Surrogate-model predictions

ML-r2SCAN gives N_O + V_O complex, q = +1 in HfO2 (space group Pca21) (polar orthorhombic) a migration barrier of 1.32 eV.